Machine-learning estimates, not calculations

Compound, Space group, Case, Theory, Remark, Result
α-aluminum(III) oxide, No. 167, Mg–Sn defect pair (Mg_Al–Sn_Al), estimated hybrid DFT (HSE06), -, "Eb (neutral defects, > 0 is attractive) 5.82 eV"
tetragonal SrTiO3, I4/mcm, Cd on Sr's site next to Nb on Sr's site, ML-estimated hybrid DFT (HSE06), -, "Eb ((Cd_Sr–Nb_Sr) (q = +1) from Cd_Sr (q = 0) + Nb_Sr (q = +1), > 0 is attractive) 0.03 eV"
GaP (gallium monophosphide), -, "interstitial Mn (Mn_i) diffusion, 3+ charge state", ML-hybrid DFT (HSE06), -, migration barrier 1.18 eV
α-quartz SiO2, P3221, P on O's site next to interstitial F, surrogate hybrid DFT (HSE06), -, "Eb ((P_O–F_i) (q = 0) from P_O (q = +1) + F_i (q = -1), > 0 is attractive) 3.12 eV"
monoclinic hafnium(IV) oxide, No. 14, F–Cu defect pair (F_O–Cu_i), ML-predicted hybrid DFT (HSE06), -, "Eb (neutral defects, > 0 is attractive) 1.45 eV"
4H-carborundum, -, P–Fe defect pair (P_Si–Fe_i), ML-hybrid DFT (HSE06), shallow levels aren't counted, (+/0) donor level below the conduction band 0.06 eV
cubic boron monoarsenide, No. 216, Li–Li defect pair (Li_B–Li_B), ML-hybrid DFT (HSE06), -, "Eb (EF at the VBM, > 0 is attractive) 1.06 eV"
ZrSiO4, I41/amd, "Re migration by the interstitial mechanism, zircon-type, charge +1", ML-estimated hybrid DFT (HSE06), -, migration barrier 1.38 eV